Ge0.90625Si0.09375/ZnS0.5Se0.125Te0.375 interface, pseudomorphic on GaAs(001); ML-HSE06 + SOC (remark: this method failed a lab check); conduction band offset of ZnS0.5Se0.125Te0.375 with respect to Si0.09375Ge0.90625: 0.2 eV
Ga0.4375In0.5625Sb/CdTe0.6875Se0.3125 interface, pseudomorphic on CdTe(001); ML-HSE06 + SOC (remark: this method failed a lab check); conduction band offset of CdSe0.3125Te0.6875 with respect to In0.5625Ga0.4375Sb: 0.2 eV
AlSb0.25As0.75/In0.25Al0.1875Ga0.5625P interface, pseudomorphic on GaAs(001); ML-HSE06 + SOC (remark: this method failed a lab check); conduction band offset of In0.25Al0.1875Ga0.5625P with respect to AlAs0.75Sb0.25: 0.1 eV
Ga0.6875In0.3125As/In0.125Al0.75Ga0.125As0.5Sb0.5 interface, pseudomorphic on InP(001); ML-HSE06 + SOC (remark: this method failed a lab check); conduction band offset of In0.125Al0.75Ga0.125As0.5Sb0.5 with respect to In0.3125Ga0.6875As: 1.0 eV
In0.0625Al0.9375As/AlAs0.9375P0.0625 on InP(001); ML-HSE06 + SOC (remark: this method failed a lab check); conduction band offset of AlAs0.9375P0.0625 with respect to In0.0625Al0.9375As: -0.1 eV
Zn0.1875Cd0.8125Se/GaAs0.125P0.875 on GaAs(001); ML-HSE06 + SOC (remark: this method failed a lab check); conduction band offset of GaAs0.125P0.875 with respect to Zn0.1875Cd0.8125Se: 0.6 eV
Zn0.1875Cd0.8125Te/Zn0.25Mg0.75Te on MgTe(001); ML-HSE06 + SOC (remark: this method failed a lab check); conduction band offset of Zn0.25Mg0.75Te with respect to Zn0.1875Cd0.8125Te: 0.7 eV
Al0.1875Ga0.8125As0.0625Sb0.9375/Ga0.0625In0.9375P interface, pseudomorphic on InP(110); ML-HSE06 + SOC (remark: this method failed a lab check); conduction band offset of In0.9375Ga0.0625P with respect to Al0.1875Ga0.8125As0.0625Sb0.9375: -0.4 eV
In0.25Ga0.75As0.3125Sb0.6875/In0.0625Al0.9375As0.625Sb0.375 interface, pseudomorphic on Hg0.4375Mg0.5625Se(001); ML-HSE06 + SOC (remark: this method failed a lab check); conduction band offset of In0.0625Al0.9375As0.625Sb0.375 with respect to In0.25Ga0.75As0.3125Sb0.6875: 0.4 eV
In0.125Ga0.875As0.0625Sb0.9375/Ga0.875In0.125As interface, pseudomorphic on GaSb(001); ML-HSE06 + SOC (remark: this method failed a lab check); conduction band offset of In0.125Ga0.875As with respect to In0.125Ga0.875As0.0625Sb0.9375: -0.6 eV
Ga0.9375Al0.0625As/Sn0.09375Si0.90625 interface, pseudomorphic on GaAs(001); ML-HSE06 + SOC (remark: this method failed a lab check); conduction band offset of Si0.90625Sn0.09375 with respect to Al0.0625Ga0.9375As: -0.4 eV
Cd0.125Mg0.875S/In0.625Al0.375As0.9375P0.0625 on In0.6875Al0.3125P(001); ML-HSE06 + SOC (remark: this method failed a lab check); conduction band offset of In0.625Al0.375As0.9375P0.0625 with respect to Cd0.125Mg0.875S: -0.5 eV
In0.9375Al0.0625As0.3125P0.6875/In0.125Al0.0625Ga0.8125As interface, pseudomorphic on InP(001); ML-HSE06 + SOC (remark: this method failed a lab check); conduction band offset of In0.125Al0.0625Ga0.8125As with respect to In0.9375Al0.0625As0.3125P0.6875: -0.1 eV
Sn0.125Si0.875/Al0.5In0.5P interface, pseudomorphic on Ge(001); ML-HSE06 + SOC (remark: this method failed a lab check); conduction band offset of In0.5Al0.5P with respect to Si0.875Sn0.125: 0.4 eV
Cd0.5625Hg0.4375S/In0.0625Al0.9375As0.5625Sb0.4375 interface, pseudomorphic on GaAs(001); ML-HSE06 + SOC (remark: this method failed a lab check); conduction band offset of In0.0625Al0.9375As0.5625Sb0.4375 with respect to Hg0.4375Cd0.5625S: 1.1 eV
Al0.25Ga0.75As0.875P0.125/Ge0.46875Si0.53125 interface, pseudomorphic on MgS(110); ML-HSE06 + SOC (remark: this method failed a lab check); conduction band offset of Si0.53125Ge0.46875 with respect to Al0.25Ga0.75As0.875P0.125: -0.3 eV
Sn0.125Ge0.875/Zn0.5625Cd0.1875Mg0.25S0.4375Se0.125Te0.4375 interface, pseudomorphic on Ge0.9Sn0.1(001); ML-HSE06 + SOC (remark: this method failed a lab check); conduction band offset of Zn0.5625Cd0.1875Mg0.25S0.4375Se0.125Te0.4375 with respect to Ge0.875Sn0.125: 0.5 eV
In0.625Al0.375As/MgSe on GaAs(001); ML-HSE06 + SOC (remark: this method failed a lab check); conduction band offset of MgSe with respect to In0.625Al0.375As: 0.4 eV
Al0.375In0.625As/Hg0.25Zn0.75S0.875Te0.125 interface, pseudomorphic on Ge(110); ML-HSE06 + SOC (remark: this method failed a lab check); conduction band offset of Hg0.25Zn0.75S0.875Te0.125 with respect to In0.625Al0.375As: -0.3 eV
In0.125Al0.5625Ga0.3125As/Al0.5In0.5As interface, pseudomorphic on InP(001); ML-HSE06 + SOC (remark: this method failed a lab check); conduction band offset of In0.5Al0.5As with respect to In0.125Al0.5625Ga0.3125As: -0.2 eV
In0.1875Al0.8125P/In0.4375Al0.5625As0.4375P0.5625 on In0.81Al0.19As(001); ML-HSE06 + SOC (remark: this method failed a lab check); conduction band offset of In0.4375Al0.5625As0.4375P0.5625 with respect to In0.1875Al0.8125P: 0.3 eV
Cd0.8125Zn0.1875Se/Al0.0625Ga0.9375As0.75P0.25 interface, pseudomorphic on GaAs(001); ML-HSE06 + SOC (remark: this method failed a lab check); conduction band offset of Al0.0625Ga0.9375As0.75P0.25 with respect to Zn0.1875Cd0.8125Se: 0.7 eV
GaAs/Al0.5Ga0.5P on GaAs(110); ML-HSE06 + SOC (remark: this method failed a lab check); conduction band offset of Al0.5Ga0.5P with respect to GaAs: 0.0 eV
Al0.9375In0.0625As/Zn0.9375Mg0.0625S0.125Se0.875 interface, pseudomorphic on GaAs(110); ML-HSE06 + SOC (remark: this method failed a lab check); conduction band offset of Zn0.9375Mg0.0625S0.125Se0.875 with respect to In0.0625Al0.9375As: -0.2 eV